Estimated by a model fitted to DFT

- monoclinic ZrO2, first-neighbour pair formed by one F atom in place of a host O atom and the Cr_i defect: ML-predicted HSE06 binding energy for all-neutral constituents 0.68 eV
- HfO2 (Pca21), nearest-neighbor pair of Li replacing a Hf atom and an Al atom occupying a Hf site: ML-HSE06 binding energy of the neutral pair 1.37 eV
- rutile GeO2, nearest-neighbour pair of Ni at an interstitial site and one Cu atom in an interstitial position: ML-HSE06 charge-neutral pair binding energy 0.67 eV
- wurtzite AlN (P63mc), Ni substituting for Al next to an Al vacancy: ML-HSE06 neutral binding energy 0.66 eV
- β-Ga2O3 (C2/m), As substituting for Ga with an empty Ga lattice site as its nearest neighbour: estimated HSE06 energy lowering upon pairing, As_Ga(+2) + v_Ga(-3) → As_Ga–v_Ga(-1) 2.74 eV
- fluorite CaF2, As on Ca's site next to interstitial C: estimated HSE06 fixed-charge binding energy for As_Ca(0) + C_i(0) → As_Ca–C_i(0) 3.03 eV
- α-quartz SiO₂, vanadium interstitial defect paired with a vanadium interstitial defect: surrogate HSE binding energy (positive if they attract) (vanadium_i(-1) + vanadium_i(0) → vanadium_i–vanadium_i(-1)) 1.45 eV
- hexagonal La2O3, substitutional calcium on the lanthanum sublattice paired with a carbon interstitial: surrogate HSE06 binding energy, neutral complex from neutral partners 2.83 eV
- wurtzite GaN (P63mc), Cu interstitial next to Zr occupying one Ga site: ML-HSE06 binding energy of the pair in charge state 0 1.1 eV
- diamond-cubic Ge (Fd-3m), Al_Ge-K_i pair: ML-estimated HSE06 Fermi-level-dependent binding energy at the valence band's top 0.41 eV
- theta-Al2O3, interstitial Cr atom next to Zn substituting for Al: surrogate HSE06 pair binding energy (Zn_Al(-1) + Cr_i(+2) → Zn_Al–Cr_i(+1)) 1.6 eV
- Hf0.5Zr0.5O2 in hafnia's polar orthorhombic form, with Hf and Zr in alternate (001) planes, Lu-on-Zr substitution directly beside Cu at an interstitial site: ML-predicted HSE06 binding energy associated with Lu_Zr(-1) + Cu_i(-1) → Lu_Zr–Cu_i(-2) 0.1 eV
- crystalline InGaZnO4, with Ga and Zn ordered in rows, complex of Ga on the Zn site and substitutional Nb on the Zn sublattice: ML-HSE06 complex binding energy for total charge +4 -0.91 eV
- 3C-SiC, complex of substitutional bismuth on the silicon sublattice and a nitrogen interstitial: surrogate HSE06 binding energy (Fermi level at mid-gap) -0.01 eV
- 2H-MoS2 (P63/mmc), Zn_Mo substitutional defect and Al substituting for Mo side by side: ML-estimated HSE06 binding energy of the 0 complex 0.66 eV
- bulk 2H-WSe2, Zr substituting for W paired with the V_Se defect at nearest-neighbour distance: ML-HSE06 binding energy associated with Zr_W(-1) + v_Se(0) → Zr_W–v_Se(-1) 0.47 eV
- bixbyite indium(III) oxide (Ia-3, cubic), complex formed by the indium vacancy and vanadium in an interstitial position: estimated HSE06 binding energy (positive if bound) for (V_In–vanadium_i)[3+] formed from V_In[0] + vanadium_i[3+] 2.03 eV
- bixbyite Y2O3, complex of Zn on the Y sublattice and the O_i defect at nearest-neighbour separation: ML-HSE06 reaction energy gain for Zn_Y(-1) + O_i(-2) → Zn_Y–O_i(-3) -0.34 eV
- C (Fd-3m), Be on C's site next to La on C's site: ML-estimated HSE06 pair binding energy at total charge +1 6.73 eV
- silicon, Be on Si's site next to Pt on Si's site: ML-HSE06 E_B (neutral) 2.36 eV
- beta-Si3N4, single Si vacancy immediately neighbouring the N monovacancy: estimated HSE06 binding energy when E_F lies at the conduction band's bottom -1.48 eV
- wurtzite ZnO (P63mc), Fe_Zn-Na_Zn complex: ML-predicted HSE06 binding energy associated with Fe_Zn(+1) + Na_Zn(-1) → Fe_Zn–Na_Zn(0) 0.63 eV
- rutile TiO2, Hf_Ti substitutional defect immediately neighbouring Ag substituting for Ti: ML-HSE06 complex binding energy, Ag_Ti(+1) + Hf_Ti(0) → Ag_Ti–Hf_Ti(+1) -0.01 eV
- cubic Sc2O3 (Ia-3), nearest-neighbor pair of Zr replacing a Sc atom and a Ga_Sc substitution: surrogate HSE06 pair binding energy at total charge -1 0.57 eV
- zinc-blende GaAs, nearest-neighbour pair of C substituting for As and interstitial H: ML-estimated HSE06 binding energy (positive if they attract) (Fermi level at the conduction band's bottom) 0.48 eV
- bulk hexagonal BN, Nb-on-B substitution in the first coordination shell of a single K interstitial: surrogate HSE06 charge-conserving binding energy for Nb_B(0) + K_i(+1) → Nb_B–K_i(+1) 1.01 eV
- zinc-blende BAs, substitutional P on the As site in the first coordination shell of interstitial Na: ML-predicted HSE06 binding energy associated with P_As(0) + Na_i(+1) → P_As–Na_i(+1) -0.02 eV
- zinc-blende GaSb (F-43m), Ca_Ga-V_Sb pair: ML-estimated HSE06 binding energy (Fermi level at the valence band's top) 0.98 eV